Estimates, from a fitted model

Columns: ML-estimated atomic volume [Å³]; ML-estimated shear modulus μ [GPa]; ML-estimated Debye θ [kelvins]; ML-estimated highest Γ-point phonon frequency [cm⁻¹]
BI₄S₄N₂Cl₂F₄ = 25 5.4 137 1454
AgC₁.₉₇HO₂Te₀.₀₃ = 11.7 10.5 231 2710
Rb₂Sn(PS₃)₂ = 27 9.3 178 590
Sn(PO₄)Cl = 15.0 32.5 368 1128
Lu7AlGe12Ru4 = 18.3 61 294 314
V₂₈H₁₆F₆ISe₄ = 10.6 66 459 1103
K₂Se₃O₁₀ = 15.9 12.5 256 952
Ca₃Bi₃B₅O₁₅ = 12.4 40.7 382 1222